Neural-network predictions for real and hypothetical materials (not simulated directly)

Calculations on the Pt host with In solute at T = 550 K with ML-r2SCAN yield a segregation free energy at grain boundaries (ΔF_seg) of -0.18 eV.

Calculations on S17H16N2O3 (P-1) with ML-r2SCAN+rVV10 yield an electron effective mass m* of 5.8 mₑ.